According to ML-DFT-r2SCAN, RuPt2Sb6 (space group Imm2) has a cohesive energy per atom of 4.1 eV per atom.
At the ML-DFT-r2SCAN level, hexagonal LaPdGe (space group P-62m, hexagonal) shows a cohesive energy per atom of 4.9 eV per atom.
According to ML-DFT-r2SCAN, tetragonal Ta2Mn2ReNi2Ge (space group P4mm, tetragonal) has a cohesive energy per atom of 5.6 eV per atom.
At the ML-DFT-r2SCAN level, La2Rh3NiSi4 (space group P-4m2) shows a cohesive energy per atom of 5.7 eV per atom.
According to ML-DFT-r2SCAN, tetragonal Fe4GeCu3 (space group P4/mmm, tetragonal) has a cohesive energy per atom of 4.2 eV per atom.
At the ML-DFT-r2SCAN level, monoclinic Te5Ge3O (space group C2/m, monoclinic) shows a cohesive energy per atom of 3.1 eV per atom.
According to ML-r2SCAN+rVV10, triclinic RbNa2TaGe6P14Se10 (space group P1, triclinic) has a cohesive energy per atom of 3.6 eV per atom.
According to ML-DFT-r2SCAN, LiY2MgSn2Bi2 (space group P-4m2) has a cohesive energy per atom of 3.4 eV per atom.